Estimates, from a fitted model

Table. ML-estimated volume per atom [Å³].
CaPr4O6 15.84
Cs2PbH12Se2O14 13.19
CuH3S3O2 13.79
W3H16C3S2O12 9.92
NaF5 13.83
GdH2Li4O6 9.84
Pb2Nb2S7 22.2
CsK2GaP2 31.4
Dy6CrO12 [R-3] 13.50
CeH2Au4ClO8 14.41
LiSr2Nb3O10 13.10
V0.85Mn0.15 13.45
CsKMnSe3 [Cmcm] 33.1
BaV3O7 13.01
AgWO4 12.76
BaNa2Si4Se10 26.8